Surrogate-model predictions

According to ML-predicted r2SCAN+rVV10, a Nb4N5(100)/CuAl2(110) junction has a work of separation of 2 J/m^2.